Surrogate-model predictions

Q: What does estimated HSE06 give for the (Nb_{Hf} + Fᵢ) complex in hafnium oxide (Pca2₁, no. 29)?
A: The binding energy Eb (energy released on pairing) for (Nb_{Hf}-Fᵢ)⁺¹ formed from Nb_{Hf}⁺¹ + Fᵢ⁰ is 0.05 eV.

Q: What does ML-HSE06 give for the (Ge_{Si} + O_{Si}) complex in silicon-I?
A: The binding energy Eb (energy released on pairing) for (Ge_{Si}-O_{Si})⁺² formed from Ge_{Si}⁰ + O_{Si}⁺² is 0.25 eV.